Rough figures, taken from calculations and perturbed at random

## monoclinic hafnium oxide, pair made of F replacing O and S replacing O
approximate HSE06 hybrid DFT results
remark: F_O–S_O(+5) may not be converged; a level of F_O–S_O may be missing
E_bind (F_O¹⁺ + S_O⁴⁺ ⇌ (F_O-S_O)⁵⁺, positive if bound): -0.42 eV

## c-silicon, pair made of Sn on a lattice site and a Fe interstitial defect
approximate HSE06 hybrid DFT results
E_bind (neutral pair from neutral constituents, positive if bound): -0.3 eV